Estimates for ideal, clean interfaces

Task: estimate the surrogate r2SCAN+rVV10 result for a cubic YAg(111)/rhombohedral Sb(0001) junction.
Answer: work of separation 2 J/m²